Approximate values from a learned model for possibly hypothetical materials (not calculations).

Q: What does ML-r²SCAN give for Hf3IrIn (space group Cmmm)?
A: The 550 nm reflectance is 50 %.

Task: estimate the ML-r²SCAN result for Au₁₂BiNiZn₂ (space group C2/m).
Answer: 550 nm reflectance 65 %

Q: What does ML-r²SCAN give for Mn₄Mo₂PSi (space group P1)?
A: The 550 nm reflectance is 55 %.

Q: What does ML-r2SCAN+rVV10 give for La6GeBi2Se3 (space group P4332)?
A: The 550 nm reflectance is 30 %.

Task: estimate the ML-r²SCAN result for CoMo₂Pt (space group P4/mmm).
Answer: 550 nm reflectance 64 %

Task: estimate the ML-r²SCAN result for Cu₂Si₇Y₆ (space group C2/m).
Answer: 550 nm reflectance 47 %

Q: What does ML-r²SCAN give for GeRh₄Zn₅ (space group C2/m)?
A: The 550 nm reflectance is 55 %.

Task: estimate the ML-r²SCAN result for Nb₂NiZr₆ (space group C2/m).
Answer: 550 nm reflectance 59 %

Task: estimate the ML-r²SCAN result for Al₂Ni₆Sc₃ (space group Cmcm).
Answer: 550 nm reflectance 60 %

Task: estimate the ML-r²SCAN result for Al₈LiPd₅ (space group P1).
Answer: 550 nm reflectance 53 %

Q: What does ML-r²SCAN give for Ge₃MgPd₄Y₂ (space group Fmmm)?
A: The 550 nm reflectance is 47 %.

Q: What does ML-r²SCAN give for Cd₂Co₅GaHg₃Mn₆ (space group Pm)?
A: The 550 nm reflectance is 53 %.

Task: estimate the ML-r²SCAN result for Ir₂MnTi (space group F4̄3m).
Answer: 550 nm reflectance 54 %

Task: estimate the ML-r2SCAN+rVV10 result for As₃SSc₆Se₂ (space group C2/m).
Answer: 550 nm reflectance 29 %

Task: estimate the ML-r²SCAN result for Au₃Pd₂Zn₄ (space group P1̄).
Answer: 550 nm reflectance 63 %

Q: What does ML-r²SCAN give for Ag₂Ca₃Ga₉ (space group Pmmn)?
A: The 550 nm reflectance is 63 %.

Task: estimate the ML-r²SCAN result for Mg₇Tb₄ (space group R3̄m).
Answer: 550 nm reflectance 63 %

Task: estimate the ML-r²SCAN result for Au₂CuTi₃ (space group P2).
Answer: 550 nm reflectance 52 %

Q: What does ML-r2SCAN+rVV10 give for AsBiCa₂In (space group P2₁/m)?
A: The 550 nm reflectance is 43 %.

Q: What does ML-r²SCAN give for Ga₅Ru₄Y (space group P4/mmm)?
A: The 550 nm reflectance is 42 %.

Q: What does ML-r²SCAN give for CuGePdSn (space group F4̄3m)?
A: The 550 nm reflectance is 70 %.

Task: estimate the ML-r²SCAN result for Ga₂Sn₄Ta₃Y₃Zn₃ (space group P4̄3m).
Answer: 550 nm reflectance 51 %

Q: What does ML-r²SCAN give for Ir₆ScSi₄ (space group P6̄m2)?
A: The 550 nm reflectance is 48 %.

Q: What does ML-r2SCAN+rVV10 give for Ba4AsP (space group P4/mmm)?
A: The 550 nm reflectance is 25 %.

Task: estimate the ML-r²SCAN result for Fe₄Ir₉Os₃ (space group Pm3̄n).
Answer: 550 nm reflectance 71 %

Task: estimate the ML-r²SCAN result for Au₈SrZn₄ (space group I4/mmm).
Answer: 550 nm reflectance 75 %

Task: estimate the ML-r²SCAN result for Ba₂In₄Pd₃Sn (space group P4̄m2).
Answer: 550 nm reflectance 62 %

Q: What does ML-r²SCAN give for CuHgMn₂ (space group Fm3̄m)?
A: The 550 nm reflectance is 42 %.

Q: What does ML-r²SCAN give for AlHf₈Pt₃ (space group P4/mmm)?
A: The 550 nm reflectance is 55 %.

Q: What does ML-r²SCAN give for Sc12SnBi2P4 (space group P-3m1)?
A: The 550 nm reflectance is 40 %.

Task: estimate the ML-r²SCAN result for AlGePd₄ (space group Pmc2₁).
Answer: 550 nm reflectance 57 %

Task: estimate the ML-r²SCAN result for BaAl12Ni3 (space group Pm-3n).
Answer: 550 nm reflectance 66 %